Ta2Sb/Ge(111) stack
functional: ML-r2SCAN with HSE06 band edges
remark: this method failed a lab check
electron barrier: 0.6 eV